Estimated by a model fitted to DFT

ML-predicted r2SCAN+rVV10 gives Mn2Au(103) on scandium nitride (100) (remark: this method failed a lab check: work of separation) an ideal work of separation (W_sep) of 1.62 J m⁻².

ML-predicted r2SCAN+rVV10 predicts that niobium phosphide (001) on MnIr(110) has an ideal work of separation (W_sep) of 4.34 J m⁻².

ML-predicted r2SCAN+rVV10 predicts that I-42d MgGeAs2(100) on P4mm BaTiO3(110) has an ideal work of separation (W_sep) of 1.1 J m⁻².

ML-predicted r2SCAN+rVV10 predicts that rhodium(100) on Ir3Ge7(100) has an ideal work of separation (W_sep) of 4.18 J m⁻².

ML-predicted r2SCAN+rVV10 predicts that MnPd(110) on barium chloride (001) (remark: this method failed a lab check: work of separation) has an ideal work of separation (W_sep) of 0.59 J m⁻².

ML-predicted r2SCAN+rVV10 predicts that P-4m2 AlInP2(001) [zincblende (100)] on Fd-3m ZnAl2O4(100) has an ideal work of separation (W_sep) of 1.88 J m⁻².

ML-predicted r2SCAN+rVV10 gives copper(110) on nickel antimonide (10-11) an ideal work of separation (W_sep) of 2.78 J m⁻².

ML-predicted r2SCAN+rVV10 gives cesium(100) on cobalt(II) oxide (100) (remark: this method failed a lab check: work of separation) an ideal work of separation (W_sep) of 0.4 J m⁻².

ML-predicted r2SCAN+rVV10 predicts that TiRu(111) on tantalum nitride (11-20) [P-6m2] has an ideal work of separation (W_sep) of 4.01 J m⁻².

ML-predicted r2SCAN+rVV10 predicts that ScPtSb(110) on beryllium selenide (110) has an ideal work of separation (W_sep) of 0.7 J m⁻².

ML-predicted r2SCAN+rVV10 gives nickel disilicide (110) on HgCdTe2(100) [zincblende (110)] (remark: this method failed a lab check: work of separation) an ideal work of separation (W_sep) of 0.67 J m⁻².

ML-predicted r2SCAN+rVV10 predicts that radium(110) on trivanadium silicide (110) has an ideal work of separation (W_sep) of 1.73 J m⁻².

ML-predicted r2SCAN+rVV10 predicts that iridium oxide (101) on boron suboxide (0001) (remark: this method failed a lab check: work of separation) has an ideal work of separation (W_sep) of 4.81 J m⁻².

ML-predicted r2SCAN+rVV10 gives monoclinic molybdenum dioxide (100) on SrCaGe(001) (remark: this method failed a lab check: work of separation) an ideal work of separation (W_sep) of 1.23 J m⁻².

ML-predicted r2SCAN+rVV10 predicts that diiridium phosphide (110) on Pd2Ge(10-10) has an ideal work of separation (W_sep) of 3.16 J m⁻².

ML-predicted r2SCAN+rVV10 gives Pm-3m YZn(110) on Ibam V6Si5(110) an ideal work of separation (W_sep) of 3.02 J m⁻².

ML-predicted r2SCAN+rVV10 gives TiTc(100) on CuAu3(110) an ideal work of separation (W_sep) of 3.86 J m⁻².

ML-predicted r2SCAN+rVV10 predicts that Pbam Y4C5(010) on P6222 NbSi2(10-10) has an ideal work of separation (W_sep) of 3.49 J m⁻².

ML-predicted r2SCAN+rVV10 predicts that I4/mcm Mo5Ge3(110) on Fm-3m Rh2P(110) has an ideal work of separation (W_sep) of 3.22 J m⁻².

ML-predicted r2SCAN+rVV10 predicts that niobium monoxide (100) on CuAu(101) has an ideal work of separation (W_sep) of 3.05 J m⁻².

ML-predicted r2SCAN+rVV10 gives Zr3Al3C5(0001) on iron(II,III) oxide (110) an ideal work of separation (W_sep) of 2.55 J m⁻².

ML-predicted r2SCAN+rVV10 predicts that osmium diboride (210) (ruthenium diboride structure) covered by silver(001) (remark: this method has passed no lab check, and failed one on pairs that react) has a separation work of 2.19 J m⁻².

ML-predicted r2SCAN+rVV10 gives MgAu(110) on Pd3B(001) an ideal work of separation (W_sep) of 2.69 J m⁻².

ML-predicted r2SCAN+rVV10 gives Pca21 ZrO2(110) on Pnma ScAlO3(100) an ideal work of separation (W_sep) of 2.47 J m⁻².